Please note that all values here are machine-learned estimates of the indicated method's results, not actual calculations or measurements. Some random noise has been added.

As for an extra Sc atom between lattice sites where HfGe meets Si(110) (remark: an idealized interface), the dopant segregation energy with ML-estimated r2SCAN comes out at -2.7 eV.
The ML-estimated r2SCAN number for the energy of segregation (dopant at the optimal interface site minus dopant in the semiconductor) of substitutional As on the Si site at the boundary between Si(001) and a film of amorphous SiO2 (remark: an idealized interface; a learned potential made the glass) is -0.34 eV.
Q: What is the ML-estimated r2SCAN dopant segregation energy (positive if the dopant prefers the semiconductor interior to every interface site) for the vanadium interstitial where amorphous TiO2 meets Ge(001) (remark: an idealized interface; a learned potential made the glass)? A: -4.2 eV.
Checked the ML-estimated r2SCAN segregation energy for In on a host lattice site at the buried interface of Pt2Ge (Fe2P type)-covered Si(001) (remark: an idealized interface) and got about -2.1 eV.
Modelling Se on a host lattice site at the interface of NbNi3 (relaxed from COD 1522733) on Si(111) (remark: an idealized interface) with ML-estimated r2SCAN, one finds that the bulk-to-interface segregation energy is about -1.6 eV.
For the minimum segregation energy (interface minus semiconductor interior, at the most favourable site) for substitutional P on the Ge site at the Ge(001) face beneath a layer of Mo3Ge (remark: an idealized interface), the ML-estimated r2SCAN value is about -2.2 eV.
The short answer is that the ML-estimated r2SCAN interface segregation energy for N on the Si sublattice at the Si(111) face beneath a layer of NiGe (remark: an idealized interface) is -1.6 eV.
